According to ML-DFT (r2SCAN), ZrPd6Pt2 in C2/m has an imaginary part of the interband dielectric function at 5 eV of 6.7.
According to ML-DFT (r2SCAN), Hf₆NiAs₂ in P6̄2m has a FM stabilisation energy against the most favourable competing order of 1 meV per magnetic atom.